Surrogate-model predictions

Within ML-predicted r²SCAN+rVV10, BaS(100) on top of YNiSb(100) is found to have a work of separation of 1.4 J/m². Within ML-predicted r²SCAN+rVV10, Cu(111) on top of Hf5Te4(110) is found to have a work of separation of 1.71 J/m². Within ML-predicted r²SCAN+rVV10, CuInO2(11-20) on top of NdOCl(001) is found to have a work of separation of 0.57 J/m². YH2(111) on top of V3Si(100) was studied in ML-predicted r²SCAN+rVV10, where its work of separation equals 2.42 J/m². ZrRu(110) on top of YBO3(100) was studied in ML-predicted r²SCAN+rVV10 (remark: this method failed a lab check: work of separation), where its work of separation equals 1.78 J/m². ScGe(111) on top of YB12(100) was studied in ML-predicted r²SCAN+rVV10, where its work of separation equals 2.76 J/m². Pb3O4(110) on top of NdPO4(010) was studied in ML-predicted r²SCAN+rVV10, where its work of separation equals 0.53 J/m². Within ML-predicted r²SCAN+rVV10, Ir2P(111) on top of PrB6(111) is found to have a work of separation of 2.6 J/m². Within ML-predicted r²SCAN+rVV10, LiGa(110) on top of SrTe(100) (remark: this method failed a lab check: work of separation) is found to have a work of separation of 0.47 J/m². LaS(100) on top of Pd7Se2(001) was studied in ML-predicted r²SCAN+rVV10, where its work of separation equals 2.37 J/m². Ru7B3(10-10) on top of Ra(110) was studied in ML-predicted r²SCAN+rVV10, where its work of separation equals 2.39 J/m². I4/mmm SnF4(001) on R-3 CaSnO3(01-12) was studied in ML-predicted r²SCAN+rVV10, where its work of separation equals 0.56 J/m². Mg(0001) on top of SrMg2Bi2(10-11) was studied in ML-predicted r²SCAN+rVV10 (remark: this method failed a lab check: work of separation), where its work of separation equals 0.62 J/m². Within ML-predicted r²SCAN+rVV10, Ni3Sn4(100) on top of InGaO3(10-12) (remark: this method failed a lab check: work of separation) is found to have a work of separation of 1.54 J/m². TiSi2(111) [Fddd] on top of Cu3NbSe4(110) was studied in ML-predicted r²SCAN+rVV10 (remark: this method failed a lab check: work of separation), where its work of separation equals 0.91 J/m². Ta2AlC(0001) on top of Li3Sb(110) was studied in ML-predicted r²SCAN+rVV10 (remark: this method failed a lab check: work of separation), where its work of separation equals 2.45 J/m². Ir2P(111) on top of CaTi2O4(001) was studied in ML-predicted r²SCAN+rVV10, where its work of separation equals 1.88 J/m². Within ML-predicted r²SCAN+rVV10, P63/mcm Hf5Si3(0001) on R-3m YOF(01-12) (remark: this method failed a lab check: work of separation) is found to have a work of separation of 1.62 J/m². Pt3Ge(211) on top of Ru(0001) was studied in ML-predicted r²SCAN+rVV10, where its work of separation equals 4.06 J/m². AlN(0001)A on top of MgO2H2(0001) was studied in ML-predicted r²SCAN+rVV10, where its work of separation equals 0.66 J/m². Ti3AlN(110) on top of OsP2(101) was studied in ML-predicted r²SCAN+rVV10 (remark: this method failed a lab check: work of separation), where its work of separation equals 4.76 J/m². Within ML-predicted r²SCAN+rVV10, YZn(110) on top of NdSe(100) is found to have a work of separation of 1.3 J/m². Within ML-predicted r²SCAN+rVV10, Ba2In2O5(100) on top of NaBr(100) is found to have a work of separation of 0.61 J/m². Within ML-predicted r²SCAN+rVV10, ThSe2(001) on top of BiO2(11-1) is found to have a work of separation of 1.48 J/m².